Estimates for ideal, clean interfaces

Task: estimate the ML-estimated r2SCAN+rVV10 result for tetragonal BaMoO4 (001) grown on tetragonal ZnSiAs2 (100).
Answer: work of separation 0.35 J/m2

Q: What does ML-estimated r2SCAN+rVV10 give for rock-salt NbN (100) grown on trigonal Ta2C (0001)?
A: The work of separation is 3.51 J/m2.

Q: What does ML-estimated r2SCAN+rVV10 give for cubic SnF3 (100) grown on tetragonal BiOI (001)?
A: The work of separation is 0.18 J/m2.

Task: estimate the ML-estimated r2SCAN+rVV10 result for MgCu2-type YNi2 (100) grown on tetragonal Nb5Ge3 (211).
Answer: work of separation 3.59 J/m2

Task: estimate the ML-estimated r2SCAN+rVV10 result for hexagonal MoP (0001) grown on tetragonal Ta2Si (211).
Answer: work of separation 5.01 J/m2

Task: estimate the ML-estimated r2SCAN+rVV10 result for tetragonal Cu2ZnGeSe4 (001) grown on rhombohedral LaAlO3 (01-12).
Answer: work of separation 1.32 J/m2

Task: estimate the ML-estimated r2SCAN+rVV10 result for rhombohedral PtTe (0001) grown on cubic LaB6 (111).
Answer: work of separation 0.75 J/m2

Task: estimate the ML-estimated r2SCAN+rVV10 result for Pnma TiSi(210) on Pna21 CdP2(010) (remark: this method failed a lab check: work of separation).
Answer: work of separation 1.25 J/m2

Q: What does ML-estimated r2SCAN+rVV10 give for cubic AgBr (100) grown on orthorhombic Na3AgO2 (110)?
A: The work of separation is 0.91 J/m2.

Task: estimate the ML-estimated r2SCAN+rVV10 result for Ru (0001)/Si2N2O (110) (remark: this method failed its lab check).
Answer: work of separation 2.14 J/m2

Task: estimate the ML-estimated r2SCAN+rVV10 result for cubic LaS (100) grown on tetragonal AgLaOS (102) (remark: this method failed a lab check: work of separation).
Answer: work of separation 1.36 J/m2

Q: What does ML-estimated r2SCAN+rVV10 give for monoclinic Ir4Si5 (100) grown on orthorhombic LaAsTe (100) (remark: this method failed a lab check: work of separation)?
A: The work of separation is 1.17 J/m2.

Q: What does ML-estimated r2SCAN+rVV10 give for hexagonal Pt2Si3 (0001) grown on face-centered cubic Al (100)?
A: The work of separation is 2.73 J/m2.

Task: estimate the ML-estimated r2SCAN+rVV10 result for orthorhombic Sr2SnS4 (100) grown on TiO2 (101) [I41/amd].
Answer: work of separation 0.63 J/m2

Task: estimate the ML-estimated r2SCAN+rVV10 result for Pm-3m YMg(111) on P-31m SrSb2O6(11-20) (remark: this method failed a lab check: work of separation).
Answer: work of separation 4.4 J/m2

Task: estimate the ML-estimated r2SCAN+rVV10 result for CuAu-I-type MnPt (110) grown on orthorhombic Zr2Se (100).
Answer: work of separation 2.53 J/m2